Output of a DFT surrogate for known or invented materials (not calculations)

Q: What does ML-r2SCAN give for MgGe2Al [Cmcm, No. 63]?
A: The mean atomic volume is 20.0 Å3/atom.